These calculated values have been blurred a little, so none is exact

We ran approximate HSE06 on Ga replacing a Hf atom paired with Ta on the Hf site in HfZrO4 (Pc) (an ordered alloy) and found that its transition level above valence band (-1/-2) is 4.88 eV. When a vacancy of C next to a vacancy of C in 3C-SiC (F-43m) is calculated with approximate HSE06, the transition level above valence band (+2/+1) is 1.19 eV.